AgScS2 [I-42d], Ag on S's site; ML-r²SCAN+rVV10 with HSE06 band edges (remark: further charges may be stable); acceptor ionization energy (-/0): 2.3 eV
La2Pt3GeZn4 [P-4m2]; ML-r2SCAN meta-GGA; predicted bandgap: 0.0 eV
orthorhombic Hf8FeCo2PtN7(010) slab [Amm2]; ML-r2SCAN meta-GGA; r2SCAN-calculated adsorption energy E_ads for OH: -1.5 eV
tetragonal Sr6Ca23Sn [I4/mmm]; ML-r²SCAN, quasi-harmonic to first order; mean linear thermal expansion coefficient at 300 K from r2SCAN: 19 ppm/°C
melt-quenched amorphous (B2O3)0.55(Na2O)0.45; ML-r²SCAN with HSE06's shift (remark: a learned potential made the glass; this method failed a lab check); predicted Tauc gap energy ET: 6.1 eV
Si/SiGe (Ge content 90.625%) heterostructure on GaAs(001); ML-HSE06 with spin–orbit coupling (remark: this method failed a lab check); valence band discontinuity ΔEv (positive if higher in Si): -0.5 eV
monolayer GaS supported on Al(100); ML-r²SCAN+rVV10 with HSE06 band edges (remark: this method failed a lab check); n-type SBH: 0.8 eV
trigonal BaSrLa(10-12) slab [P-31m]; ML-r2SCAN meta-GGA; E_vac − EF: 2.6 eV